ML-r2SCAN shifted to the HSE06 gap gives Al7RuW12O48 (Pc, No. 7) a Abbe number of 31.5. ML-r2SCAN shifted to the HSE06 gap gives Tl2Ca2O5 (Cmcm, No. 63) a Abbe number of 11.7.